Surrogate-model predictions

According to surrogate r²SCAN+rVV10, HfSi(210) deposited on ZrGe(010) has an ideal work of separation (W_sep) of 2.72 J/m2.

At the surrogate r²SCAN+rVV10 level, the Pb(001)/Sr2TiO4(001) interface (remark: this method failed a lab check: a work of adhesion's change between two substrates) shows a separation work of 0.45 J/m2.

At the surrogate r²SCAN+rVV10 level, Mo(111) deposited on Si(111) (remark: this method failed a lab check: work of separation) shows an ideal work of separation (W_sep) of 4.27 J/m2.

At the surrogate r²SCAN+rVV10 level, MoB(001) deposited on BeO2H2(001) (remark: this method failed a lab check: work of separation) shows an ideal work of separation (W_sep) of 0.84 J/m2.

At the surrogate r²SCAN+rVV10 level, I4/mmm XeF2(101) on Fm-3m CaS(100) shows an ideal work of separation (W_sep) of 0.59 J/m2.

At the surrogate r²SCAN+rVV10 level, TiS3(10-1) deposited on SrCN2(01-12) shows an ideal work of separation (W_sep) of 0.52 J/m2.

According to surrogate r²SCAN+rVV10, TiSi(110) deposited on CsPbF3(100) (remark: this method failed a lab check: work of separation) has an ideal work of separation (W_sep) of 1.16 J/m2.

According to surrogate r²SCAN+rVV10, ScGe(001) deposited on LiTl(100) has an ideal work of separation (W_sep) of 1.2 J/m2.

According to surrogate r²SCAN+rVV10, TiN(100) deposited on AgAlSe2(101) (remark: this method failed a lab check: work of separation) has an ideal work of separation (W_sep) of 1 J/m2.

At the surrogate r²SCAN+rVV10 level, Ta(111) deposited on Gd3BiO3(100) (remark: this method failed a lab check: work of separation) shows an ideal work of separation (W_sep) of 2.98 J/m2.

According to surrogate r²SCAN+rVV10, the Pd(111)/Ta2C(0001) interface (remark: this method has passed no lab check, and failed one on pairs that react) has a separation work of 5.62 J/m2.

At the surrogate r²SCAN+rVV10 level, ZrIr3(100) deposited on CaF2(111) (remark: this method failed a lab check: work of separation) shows an ideal work of separation (W_sep) of 0.79 J/m2.

At the surrogate r²SCAN+rVV10 level, Pd4S(001) deposited on Nb3Te(110) shows an ideal work of separation (W_sep) of 5.39 J/m2.

At the surrogate r²SCAN+rVV10 level, R-3m RbSmSe2(10-14) on P2/c InTaO4(110) shows an ideal work of separation (W_sep) of 0.89 J/m2.

According to surrogate r²SCAN+rVV10, YOF(0001) deposited on Sb2Te3(0001) has an ideal work of separation (W_sep) of 0.25 J/m2.

According to surrogate r²SCAN+rVV10, K2Te(110) deposited on RbBr(100) has an ideal work of separation (W_sep) of 0.21 J/m2.

At the surrogate r²SCAN+rVV10 level, Cmcm ZrSi2(001) on Pm-3m HoMg(110) shows an ideal work of separation (W_sep) of 2.5 J/m2.

At the surrogate r²SCAN+rVV10 level, Im-3m Ta(110) on R-3m NaLuS2(0001) (remark: this method failed a lab check: work of separation) shows an ideal work of separation (W_sep) of 0.41 J/m2.

According to surrogate r²SCAN+rVV10, BaS(100) deposited on NaCl(100) has an ideal work of separation (W_sep) of 0.29 J/m2.

At the surrogate r²SCAN+rVV10 level, BaO(100) deposited on AgGaS2(110) shows an ideal work of separation (W_sep) of 0.72 J/m2.

At the surrogate r²SCAN+rVV10 level, I4/mmm La2BiO2(101) on P63mc ZnO(10-10) (remark: this method failed a lab check: work of separation) shows an ideal work of separation (W_sep) of 1.21 J/m2.

According to surrogate r²SCAN+rVV10, LaRh2(110) deposited on La2Si2O7(011) (remark: this method failed a lab check: work of separation) has an ideal work of separation (W_sep) of 1.62 J/m2.

At the surrogate r²SCAN+rVV10 level, Sr3SnO(110) deposited on LaPd3(111) shows an ideal work of separation (W_sep) of 1.21 J/m2.

According to surrogate r²SCAN+rVV10, SrRuO3(010) deposited on Li(100) has an ideal work of separation (W_sep) of 3.19 J/m2.